Surrogate-model predictions

ML-predicted HSE06 run on α-quartz SiO2, C replacing a Si atom paired with Re in place of one Si atom (remark: shallow levels aren't counted) finished: (-1/-2) level measured from the valence band maximum = 7.41 eV
surrogate HSE06 run on monoclinic HfO2 (space group P21/c), Mg on Hf's site next to interstitial O (remark: shallow levels aren't counted) finished: transition level for 0/-2 relative to the VBM = 1.73 eV
ML-HSE06 run on β-Ga2O3 (space group C2/m), interstitial Ni next to interstitial Ni (remark: shallow levels aren't counted) finished: transition level above valence band (+1/0) = 3.26 eV
estimated HSE06 run on β-Si3N4, complex of an interstitial H atom and substitutional Sn on the Si site at nearest-neighbour separation (remark: shallow levels aren't counted) finished: -1/-3 charge-state transition energy above the VBM = 5.14 eV
ML-estimated HSE06 run on hexagonal BN, Ni interstitial and substitutional Ga on the B site side by side (remark: shallow levels aren't counted) finished: (0/-1) level measured from the valence band maximum = 4.79 eV
ML-predicted HSE06 run on rutile GeO2, P substituting for O paired with a N atom at an interstitial site (remark: shallow levels aren't counted) finished: transition level for +4/+2 relative to the VBM = 1.37 eV
surrogate HSE06 run on α-Al2O3, Ca_Al-Hf_Al complex (remark: shallow levels aren't counted) finished: thermodynamic charge transition level (-1/-2) from the valence band = 7.75 eV
surrogate HSE06 run on 4H-SiC, interstitial Co beside a C_i interstitial (remark: shallow levels aren't counted) finished: transition level for +2/+1 relative to the VBM = 0.67 eV
ML-HSE06 run on wurtzite AlN, Cl atom occupying a N site paired with Si replacing an Al atom (remark: shallow levels aren't counted) finished: ε(0/-1) above the valence band maximum = 5.44 eV
estimated HSE06 run on monoclinic ZrO2 (space group P21/c), Cu on Zr's site next to Li on Zr's site (remark: shallow levels aren't counted) finished: transition level for 0/-1 relative to the VBM = 0.98 eV
ML-predicted HSE06 run on zircon (ZrSiO4), interstitial Ni atom directly beside the Al-on-Si substitution (remark: shallow levels aren't counted) finished: ε(0/-1) − E_V = 4.09 eV
estimated HSE06 run on rutile TiO2, single Be interstitial immediately neighbouring substitutional Re on the Ti site (remark: shallow levels aren't counted) finished: +2/+1 level, VBM-referenced = 2.95 eV
surrogate HSE06 run on HfZrO4 (space group Pc), Be on Zr's site next to interstitial O, an ordered alloy (remark: shallow levels aren't counted) finished: -2/-4 thermodynamic level (from VBM) = 2.71 eV
ML-predicted HSE06 run on bulk 2H-MoS2, Mn on Mo's site next to interstitial O (remark: shallow levels aren't counted) finished: ε(0/-1) above the valence band maximum = 0.92 eV
ML-predicted HSE06 run on zinc-blende GaAs (space group F-43m), nearest-neighbour configuration of one Ni atom in an interstitial position and the H_i defect (remark: shallow levels aren't counted) finished: thermodynamic charge transition level (+1/-1) from the valence band = 0.82 eV
surrogate HSE06 run on bixbyite Y2O3, one Mn atom in an interstitial position directly beside Sb on the Y sublattice (remark: shallow levels aren't counted) finished: location of ε(-1/-2) above the valence band edge = 4.72 eV
estimated HSE06 run on C (space group Fd-3m), La_C-Mn_i complex (remark: shallow levels aren't counted) finished: +1/0 thermodynamic level (from VBM) = 3.19 eV
ML-estimated HSE06 run on tetragonal SrTiO3 (space group I4/mcm), Ti-on-Sr substitution and the Cu-on-Ti substitution on neighbouring sites (remark: shallow levels aren't counted) finished: thermodynamic -1/-2 level above the valence band = 2.92 eV
ML-HSE06 run on silicon, C_i-Cl_i complex (remark: shallow levels aren't counted) finished: 0/-1 thermodynamic level (from VBM) = 0.99 eV
ML-HSE06 run on B4 ZnO, complex of the Fe interstitial and a single C atom replacing Zn at nearest-neighbour separation (remark: shallow levels aren't counted) finished: +1/0 charge-state transition energy above the VBM = 2.36 eV
ML-predicted HSE06 run on In0.5Ga0.5As, with In and Ga in alternate (001) planes (the real alloy is mostly random), P on Ga's site next to Ta on In's site (remark: shallow levels aren't counted) finished: transition level above valence band (+1/0) = 0.62 eV
ML-HSE06 run on cubic GaP, Be atom at an interstitial site paired with a Li interstitial (remark: shallow levels aren't counted) finished: transition level above valence band (+3/+1) = 0.73 eV
estimated HSE06 run on rutile SnO2 (space group P42/mnm), nearest-neighbor pair of a carbon interstitial and a Si_Sn substitution (remark: shallow levels aren't counted) finished: +4/+2 level relative to the VBM = 1.64 eV
ML-HSE06 run on Ge, defect pair of vanadium at an interstitial site and a Sb substitutional (remark: shallow levels aren't counted) finished: (0/+) donor level above the valence band = 0.63 eV
ML-predicted HSE06 run on bixbyite In2O3, zinc at an indium site paired with a vacancy on the oxygen site (remark: shallow levels aren't counted) finished: ε(+2/+1) above the valence band maximum = 0.22 eV
surrogate HSE06 run on crystalline InGaZnO4, with Ga and Zn ordered in rows, As_In-Ta_Ga pair (remark: shallow levels aren't counted) finished: transition level above valence band (+4/+2) = 1.94 eV
ML-estimated HSE06 run on zinc-blende CdTe, Ga on Cd's site next to interstitial Fe (remark: shallow levels aren't counted) finished: +2/+1 level, VBM-referenced = 0.61 eV
ML-estimated HSE06 run on wurtzite GaN, Re on Ga's site next to interstitial Cr (remark: shallow levels aren't counted) finished: +2/+1 ionization level above the VBM = 1.84 eV
ML-predicted HSE06 run on hexagonal La2O3, complex of Re substituting for La and substitutional Sr on the La site at nearest-neighbour separation (remark: shallow levels aren't counted) finished: -4/-5 thermodynamic level (from VBM) = 5.23 eV
surrogate HSE06 run on sinoite (Si2N2O), Y on Si's site next to Y on Si's site (remark: shallow levels aren't counted) finished: position of the +2/+1 level above the VBM = 0.12 eV